1. amorphous Si56La35Zr9 oxide: ML-r²SCAN with HSE06's shift (remark: a learned potential made the glass; this method failed a lab check) predicted optical band gap (Tauc) 6.1 eV
2. amorphous Nb47Al42Mo11 oxide: ML-r²SCAN with HSE06's shift (remark: a learned potential made the glass; this method failed a lab check) predicted optical band gap (Tauc) 4.2 eV
3. Al0.53S0.47 glass: ML-r²SCAN with HSE06's shift (remark: a learned potential made the glass; this method failed a lab check) predicted optical band gap (Tauc) 2.8 eV
4. Ta0.69La0.31O2.19 glass: ML-r²SCAN with HSE06's shift (remark: a learned potential made the glass; this method failed a lab check) predicted optical band gap (Tauc) 4.9 eV
5. Bi0.89Ca0.11Ox glass: ML-r²SCAN with HSE06's shift (remark: a learned potential made the glass; this method failed a lab check) predicted optical band gap (Tauc) 2.9 eV
6. Ti0.63Ta0.37O2.19 glass: ML-r²SCAN with HSE06's shift (remark: a learned potential made the glass; this method failed a lab check) predicted optical band gap (Tauc) 4.2 eV
7. S0.47Ge0.37P0.16 glass: ML-r²SCAN with HSE06's shift (remark: a learned potential made the glass; this method failed a lab check) predicted optical band gap (Tauc) 1.3 eV
8. amorphous Ti90Si8Ba2 oxide: ML-r²SCAN with HSE06's shift (remark: a learned potential made the glass; this method failed a lab check) predicted optical band gap (Tauc) 4.1 eV
9. Te0.67Sb0.17Si0.16 glass: ML-r²SCAN with HSE06's shift (remark: a learned potential made the glass; this method failed a lab check) predicted optical band gap (Tauc) 0.9 eV
10. silicon zinc oxynitride glass (Si0.92Zn0.08O0.98N0.627): ML-r²SCAN with HSE06's shift (remark: a learned potential made the glass; this method failed a lab check) predicted optical band gap (Tauc) 4.9 eV
11. zirconium silicon lanthanum oxynitride glass (Zr0.68Si0.27La0.05O1.461N0.343): ML-r²SCAN with HSE06's shift (remark: a learned potential made the glass; this method failed a lab check) predicted optical band gap (Tauc) 4.0 eV
12. amorphous Si85Zr15 oxynitride with 46% N: ML-r²SCAN with HSE06's shift (remark: a learned potential made the glass; this method failed a lab check) predicted optical band gap (Tauc) 3.8 eV
13. amorphous Hf65Ta18Sc13Ti4 oxide: ML-r²SCAN with HSE06's shift (remark: a learned potential made the glass; this method failed a lab check) predicted optical band gap (Tauc) 4.7 eV
14. amorphous Nb50Ni31Ba19 oxide: ML-r²SCAN with HSE06's shift (remark: a learned potential made the glass; this method failed a lab check) predicted optical band gap (Tauc) 4.3 eV
15. silicon tantalum oxynitride glass (Si0.77Ta0.23O0.746N0.912): ML-r²SCAN with HSE06's shift (remark: a learned potential made the glass; this method failed a lab check) predicted optical band gap (Tauc) 3.6 eV
16. amorphous Co64Si28Mg8 oxide: ML-r²SCAN with HSE06's shift (remark: a learned potential made the glass; this method failed a lab check) predicted optical band gap (Tauc) 4.0 eV
17. amorphous Se30Bi27Ta25Si18 oxide: ML-r²SCAN with HSE06's shift (remark: a learned potential made the glass; this method failed a lab check) predicted optical band gap (Tauc) 4.3 eV
18. Al0.41Si0.39Ge0.2O1.79 glass: ML-r²SCAN with HSE06's shift (remark: a learned potential made the glass; this method failed a lab check) predicted optical band gap (Tauc) 5.3 eV
19. Bi0.56Ge0.44O1.72 glass: ML-r²SCAN with HSE06's shift (remark: a learned potential made the glass; this method failed a lab check) predicted optical band gap (Tauc) 3.8 eV
20. amorphous Zr75Ti25 oxide: ML-r²SCAN with HSE06's shift (remark: a learned potential made the glass; this method failed a lab check) predicted optical band gap (Tauc) 4.4 eV
21. Se0.68Sb0.2Te0.12 glass: ML-r²SCAN with HSE06's shift (remark: a learned potential made the glass; this method failed a lab check) predicted optical band gap (Tauc) 1.0 eV
22. amorphous Si56Se44: ML-r²SCAN with HSE06's shift (remark: a learned potential made the glass; this method failed a lab check) predicted optical band gap (Tauc) 1.8 eV
23. amorphous Ge30Ga21Se49: ML-r²SCAN with HSE06's shift (remark: a learned potential made the glass; this method failed a lab check) predicted optical band gap (Tauc) 1.0 eV
24. amorphous Si77Co23 oxynitride with 27% N: ML-r²SCAN with HSE06's shift (remark: a learned potential made the glass; this method failed a lab check) predicted optical band gap (Tauc) 4.3 eV